Surrogate-model predictions

estimated r2SCAN+rVV10 run on cubic SrTl(100)/CrSi2-type TaGe2(10-10) interface finished: work of separation = 2.05 J/m²
estimated r2SCAN+rVV10 run on I41/amd Sn(110) on Pnma YCuS2(001) (remark: this method failed a lab check: work of separation) finished: work of separation = 0.54 J/m²
estimated r2SCAN+rVV10 run on LaGaO3(100) with a CoAl(110) overlayer (remark: this method failed a lab check: a work of adhesion's change between two substrates) finished: work of separation = 1.67 J/m²
estimated r2SCAN+rVV10 run on P-3m1 Ta2C(0001) on Pm-3m TmTl(111) finished: work of separation = 3.1 J/m²
estimated r2SCAN+rVV10 run on NiGe(111) with a Ba(110) overlayer (remark: this method has passed no lab check, and failed one on pairs that react) finished: work of separation = 2.02 J/m²
estimated r2SCAN+rVV10 run on orthorhombic PtGe2(101)/orthorhombic BaZnOS(010) interface (remark: this method failed a lab check: work of separation) finished: work of separation = 0.63 J/m²
estimated r2SCAN+rVV10 run on P-6m2 MoP(0001) on R-3c Ga2O3(01-12) (remark: this method failed a lab check: work of separation) finished: work of separation = 2.93 J/m²
estimated r2SCAN+rVV10 run on orthorhombic Ru5Si3(010)/cubic VH2(111) interface finished: work of separation = 2.91 J/m²
estimated r2SCAN+rVV10 run on double perovskite Ca3WO6(10-1)/tetragonal BaO2(001) interface finished: work of separation = 0.78 J/m²
estimated r2SCAN+rVV10 run on P63/mmc RhTe(10-11) on Fm-3m CaF2(111) (remark: this method failed a lab check: work of separation) finished: work of separation = 0.47 J/m²
estimated r2SCAN+rVV10 run on orthorhombic CoGe2(111)/tetragonal W2B(211) interface finished: work of separation = 3.52 J/m²
estimated r2SCAN+rVV10 run on tetragonal Sn(100)/rhombohedral CuRhO2(01-12) interface (remark: this method failed a lab check: work of separation) finished: work of separation = 1.97 J/m²
estimated r2SCAN+rVV10 run on tetragonal InBi(001)/CrB-type NiB(111) interface finished: work of separation = 0.8 J/m²
estimated r2SCAN+rVV10 run on oP10-CrB4(100)/double perovskite Ca3WO6(10-1) interface (remark: this method failed a lab check: work of separation) finished: work of separation = 2.25 J/m²
estimated r2SCAN+rVV10 run on B2 YbIn(110)/orthorhombic V6Si5(011) interface finished: work of separation = 2.26 J/m²
estimated r2SCAN+rVV10 run on TiSi2(010) [Fddd]/B1 NaH(100) interface (remark: this method failed a lab check: work of separation) finished: work of separation = 0.7 J/m²